Estimates, from a fitted model

Just to confirm, the room-temperature ML-estimated optical refractive index of niobium iron cobalt oxide (Nb2FeCoO7) is 2.3.